# Estimates from a network trained on simulations for known or invented materials (not simulated directly)

| compound | theory | remark | gate electrode EWF [eV] |
|---|---|---|---|
| Au$_{3}$La on an a-Al$_{2}$O$_{3}$ substrate | ML-r²SCAN | a learned potential made the glass; this method failed a lab check | 3.77 |
| crystalline CuZr on an a-ZrO$_{2}$ substrate, interfacial oxygen 7 nm⁻² | ML-r²SCAN | a learned potential made the glass; this method failed a lab check | 3.63 |
| Ga3Ag on amorphous ZrO2 | ML-r²SCAN | a learned potential made the glass; this method failed a lab check | 3.92 |
| Ga3In on amorphous ZrO2 | ML-r²SCAN | a learned potential made the glass; this method failed a lab check | 3.97 |
| Zr3Os on amorphous Al2O3 | ML-r²SCAN | a learned potential made the glass; this method failed a lab check | 3.63 |
| Co3W on amorphous ZrO2 | ML-r²SCAN | a learned potential made the glass; this method failed a lab check | 4.30 |
| crystalline MoWN2 on amorphous SiO2 | ML-r²SCAN | a learned potential made the glass; this method failed a lab check | 4.44 |
| Fe$_{3}$La on an a-HfSiO$_{4}$ substrate, interfacial oxygen 2 nm⁻² | ML-r²SCAN | a learned potential made the glass; this method failed a lab check | 3.78 |
| crystalline Ti3Ba on amorphous ZrO2 | ML-r²SCAN | a learned potential made the glass; this method failed a lab check | 3.47 |
| crystalline Ag$_{3}$Au on an a-HfSiO$_{4}$ substrate | ML-r²SCAN | a learned potential made the glass; this method failed a lab check | 4.64 |
| crystalline NbTaN$_{2}$ on an a-HfO$_{2}$ substrate | ML-r²SCAN | a learned potential made the glass; this method failed a lab check | 4.49 |
| Ba$_{3}$W on an a-HfSiO$_{4}$ substrate | ML-r²SCAN | a learned potential made the glass; this method failed a lab check | 3.60 |
| In3Pt on amorphous ZrO2 with 7 O/nm² between them | ML-r²SCAN | a learned potential made the glass; this method failed a lab check | 4.91 |
| Tl3Nb on amorphous ZrO2 with 4.5 O/nm² between them | ML-r²SCAN | a learned potential made the glass; this method failed a lab check | 4.46 |
| Ir$_{3}$Ni on an a-SiO$_{2}$ substrate | ML-r²SCAN | a learned potential made the glass; this method failed a lab check | 4.79 |
| Cr3Mn on amorphous Al2O3 with 7 O/nm² between them | ML-r²SCAN | a learned potential made the glass; this method failed a lab check | 5.11 |